Estimates for ideal, clean interfaces

P-3m1 Ag2F(10-10) on Pnma LaYO3(100); ML-r2SCAN+rVV10 (remark: this method failed a lab check: work of separation); work of separation 1.7 J/m²
cubic La(100) on top of ScTaO<sub>4</sub>(110); ML-r2SCAN+rVV10 (remark: this method failed a lab check: work of separation); work of separation 1.7 J/m²
AlB<sub>2</sub>(0001) on top of RbSmS<sub>2</sub>(0001); ML-r2SCAN+rVV10 (remark: this method failed a lab check: work of separation); work of separation 0.3 J/m²
interface between Pb(111) and ZrSi(111); ML-r2SCAN+rVV10 (remark: this method has passed no lab check, and failed one on pairs that react); work of separation 1.4 J/m²
interface between Co(0001) and ZrN(110); ML-r2SCAN+rVV10 (remark: this method has passed no lab check, and failed one on pairs that react); work of separation 3.4 J/m²
Pm-3m NdZn(111) on Fm-3m NiSi2(111); ML-r2SCAN+rVV10; work of separation 2.7 J/m²
MgCu<sub>2</sub>(100) on top of Na(110); ML-r2SCAN+rVV10; work of separation 1.3 J/m²
FeNi(101) on top of Cu<sub>2</sub>SnTe<sub>3</sub>(101); ML-r2SCAN+rVV10; work of separation 1.8 J/m²
hexagonal Co(10-10) on top of NbTe<sub>4</sub>(111); ML-r2SCAN+rVV10; work of separation 1.9 J/m²
LiPd(10-10) on top of ScAlN<sub>2</sub>(110) [wurtzite (10-10)]; ML-r2SCAN+rVV10 (remark: this method failed a lab check: work of separation); work of separation 2.3 J/m²
Fe<sub>3</sub>O<sub>4</sub>(111) on top of V<sub>2</sub>GaC(0001); ML-r2SCAN+rVV10; work of separation 4 J/m²
I41/amd Sn(100) on Fm-3m SrS(100); ML-r2SCAN+rVV10 (remark: this method failed a lab check: work of separation); work of separation 0.5 J/m²
MoP<sub>2</sub>(010) on top of W<sub>2</sub>C(111); ML-r2SCAN+rVV10; work of separation 3.4 J/m²
Cmcm YGe3(001) on P-3m1 Mg3Sb2(0001); ML-r2SCAN+rVV10 (remark: this method failed a lab check: work of separation); work of separation 1.1 J/m²
Nb<sub>2</sub>B<sub>3</sub>(111) on top of SnSe(100) [Pnma]; ML-r2SCAN+rVV10 (remark: this method failed a lab check: work of separation); work of separation 1.3 J/m²
Cr(100) on top of GaP(100); ML-r2SCAN+rVV10 (remark: this method failed a lab check: work of separation); work of separation 2.8 J/m²